Machine-learning estimates, not calculations

## Cmce CoGe2(111) on I41/amd Sn(100)
ML-predicted r²SCAN+rVV10 results
ideal work of separation: 1.38 J m⁻²

## Pb(111) bonded to Bi$_{2}$O$_{3}$(010)
ML-predicted r²SCAN+rVV10 results
remark: this method failed a lab check: a work of adhesion's change between two substrates
ideal work of separation: 0.45 J m⁻²